Approximate values: calculated results with some random noise added.

Going by approximate HSE06, the energy barrier for migration within the (1 0 0) plane for diffusion of interstitial Ni in ZrO₂ (zirconium oxide) (P2₁/c, No. 14, monoclinic, neutral) should be 1.4 eV.
Estimated highest solute-jump saddle-point energy E_sp for Sn migration by the vacancy mechanism in ZnTe (F-43m, zinc-blende, on Zn's site, paired with a vacancy of Zn, charge 0) (approximate r²SCAN): about 1.66 eV.
Based on approximate r2SCAN+rVV10 with HSE06 band edges, the valence band step from GeS to CdTe for F4̄3m CdTe(110)/Pnma GeS(001) is estimated at about 0.00 eV.
If you need the segregation energy E_seg from the bulk for P_Si at the a-Ti₀.₅₀(Si,Ge)0.50/Si₀.₅Ge₀.₅ contact (sample 1, plane 3, site 1, neighbours: 2 Ge, 2 Si), approximate r2SCAN (VASP, relaxed) gives about -0.5 eV.
[approximate r2SCAN (VASP, on a learned potential's structure, coarse mesh)] The per-defect segregation energy for a (11-23) grain boundary in Ru, second form, with its roomy atom taken out is -0.6 eV.
Here the conduction band step from HfNBr to SiH for a SiH/HfNBr heterobilayer is given by approximate r2SCAN+rVV10 with HSE06 band edges as 1.50 eV.
Evaluating the pair binding energy for (Sr_{Hf}-Hᵢ) (q = -3) formed from Sr_{Hf} (q = -2) + Hᵢ (q = -1) (> 0 is attractive) for a Sr_{Hf}-Hᵢ pair in monoclinic HfO₂ with approximate r²SCAN gives about 0.1 eV.
When a substitutional Be impurity (Ge or Si site) at the Si₀.₅Ge₀.₅-on-Si(110) interface (areal density 1.19 × 10¹⁴ cm⁻²) (remark: the alloy is an ordered stand-in) is treated with approximate r²SCAN, the substitutional impurity energy on the silicon site in the second atomic plane of Si₀.₅Ge₀.₅, referenced to the principal interface site is 0.0 eV.
In the approximate r²SCAN description of a F_{S}-Ta_{Mo} pair in molybdenite (MoS₂) (P6₃/mmc, No. 194), the lowest energy found relative to the nearest-neighbour configuration for defects 5.08 Å apart in charge state 0 is 0.11 eV.
Method: approximate r2SCAN+rVV10 with HSE06 band edges; property: valence band step from CdCl₂ to WSSe; structure: a CdCl₂/WSSe heterobilayer (remark: this method failed a lab check: barrier for holes); value: about 3.22 eV.
The approximate r2SCAN+rVV10 reversible work per unit area to separate the interface into two free surfaces for Mg(0001)/rock salt-type NbC(001) is about 1.17 J/m².
For Rh(001)/rock salt-type LiF(001), the Φ_Bn at the approximate r2SCAN+rVV10 with HSE06 band edges level of theory is 7.1 eV.
In the case of boron incorporated on aluminum, gallium or indium sites at the interface between In₀.₅Al₀.₅As and the In₀.₅Ga₀.₅As(001) substrate (areal density 0.72 × 10¹⁴ cm⁻²), the change in band lineup (In₀.₅Al₀.₅As minus In₀.₅Ga₀.₅As) from approximate r²SCAN is -0.01 eV.
With the approximate r²SCAN functional, the lowest energy found relative to the nearest-neighbour configuration for defects 4.67 Å apart in charge state 0 for a F_{O}-Ga_{Sn} pair in rutile SnO₂ works out to 0.6 eV.
